According to ML-r2SCAN, Ni12Be3CaSe16 (101) (I-4m2) has a surface energy of 0.56 J/m2. According to ML-r2SCAN, GaPd6As (100) (P4/mmm) has a surface energy of 1.40 J/m2. At the ML-r²SCAN+rVV10 level, the (10-1) surface of K2PbSnBr2Cl4 (P21/c) shows a surface energy of 0.23 J/m2. At the ML-r2SCAN level, MnCu4S4 (102) (I-42m) shows a surface energy of 0.47 J/m2. According to ML-PBEsol, hexagonal V5Si3 (10-12) has a surface energy of 2.47 J/m2. According to ML-PBEsol, W3Si4 (112) (I4/mmm) has a surface energy of 2.75 J/m2. According to ML-r2SCAN, the (114) surface of La2MoP3 (Immm) has a surface energy of 0.85 J/m2. According to ML-r²SCAN+rVV10, Bi4ZnPu2 (114) (P-4m2) has a surface energy of 0.80 J/m2. According to ML-r2SCAN, In3Sc (001) (I4/mmm) has a surface energy of 0.86 J/m2. At the ML-r2SCAN level, Sn10Co9Ge5 (110) (P-4) shows a surface energy of 0.98 J/m2. According to ML-r2SCAN, Zn3Al8MgGe4P16 (010) (P-1) has a surface energy of 0.90 J/m2. At the ML-PBEsol level, OsK2Cs3O6 (011) (Pmc2_1) shows a surface energy of 0.22 J/m2. According to ML-r2SCAN, MoTa3 (103) (Immm) has a surface energy of 2.98 J/m2. At the ML-r2SCAN level, AuIr4VAlMg5 (11-20) (P3m1) shows a surface energy of 1.61 J/m2. At the ML-r2SCAN level, InNi4Mg (331) (F-43m) shows a surface energy of 1.73 J/m2. At the ML-r²SCAN+rVV10 level, Mo7ZrS16 (010) (Cm) shows a surface energy of 1.66 J/m2. At the ML-r2SCAN level, Bi3V3SeS (210) (Pna2_1) shows a surface energy of 0.44 J/m2. According to ML-r2SCAN, RhCoSi (231) (Ima2) has a surface energy of 2.05 J/m2. At the ML-r2SCAN level, the (121) surface of SnIrSe (P21/c) shows a surface energy of 1.15 J/m2. At the ML-r2SCAN level, the (010) surface of Ba3MgSb2O9 (P-1) shows a surface energy of 1.00 J/m2. According to ML-r2SCAN, V8Y7LaO32 (100) (I-4) has a surface energy of 0.90 J/m2. According to ML-r2SCAN, Al3NiGeN5 (102) (P2_1) has a surface energy of 2.03 J/m2. According to ML-r2SCAN, GaTc5Si2 (112) (I4/mcm) has a surface energy of 2.26 J/m2. According to ML-r²SCAN+rVV10, Al3LaTe6 (11-21) (P-31c) has a surface energy of 0.40 J/m2.